Predictions of a model fitted to DFT for materials that may not exist (not first-principles results):

| crystal | method | interfacial energy [J m⁻²] |
|---|---|---|
| PtSi–Ge(100) interface | ML-r²SCAN | 0.66 |
| IrSn2 on AlP(110) | ML-r²SCAN | 1.08 |
| ScIr2–Ge(100) interface | ML-r²SCAN | 0.31 |
| YAu–diamond(110) interface | ML-r²SCAN | 3.60 |
| AuZn–diamond(111) interface | ML-r²SCAN | 3.65 |
| NbRh3–Si(110) interface, with segregated In | ML-r²SCAN | -0.52 |
| TaGe2 on SiGe(110) | ML-r²SCAN | 1.18 |
| Sc3Si5–6H-SiC(0001) interface | ML-r²SCAN | 1.34 |
| Cr on ZnSe(110) | ML-r²SCAN | 1.84 |
| TaC–GaAs(110) interface | ML-r²SCAN | 1.22 |
| ScAu–AlAs(001) interface | ML-r²SCAN | 0.20 |
| ErAs on InAlAs2(110) | ML-r²SCAN | 0.73 |
| WGe2–SiGe(110) interface | ML-r²SCAN | 1.12 |
| Er3Si5 on GaN(10-10) | ML-r²SCAN | 0.12 |
| Ta3B4–AlGaN2(0001) interface | ML-r²SCAN | 1.14 |
| PdH on ZnO(0001) | ML-r²SCAN | 0.43 |
| Gd–AlGaN2(10-10) interface | ML-r²SCAN | -2.09 |
| IrGa–GaSb(110) interface | ML-r²SCAN | 0.57 |
| Pd2B on CdSe(000-1) | ML-r²SCAN | 0.72 |
| PtSn–GaAs(110) interface | ML-r²SCAN | 0.84 |
| YPd3–ZnO(0001) interface | ML-r²SCAN | -0.94 |
| ErPt2–6H-SiC(0001) interface | ML-r²SCAN | 1.18 |
| Cu2As on AlN(10-10) | ML-r²SCAN | 1.82 |
| Mo3Si–AlGaN2(0001) interface | ML-r²SCAN | 1.84 |
| TiIr–AlGaN2(10-10) interface | ML-r²SCAN | 0.23 |
| RhIn–ZnO(0001) interface | ML-r²SCAN | 1.28 |
| ScPt on GaN(000-1) | ML-r²SCAN | 0.80 |
| PtSi–AlGaAs2(001) interface | ML-r²SCAN | 0.69 |
| HfB2 on InAs(110) | ML-r²SCAN | 1.86 |
| ZrN–Si(111) interface, with segregated Te | ML-r²SCAN | 1.40 |
| Cu2Sb–CdS(0001) interface | ML-r²SCAN | 0.39 |
| NiB–Ga2AsP(110) interface | ML-r²SCAN | 0.96 |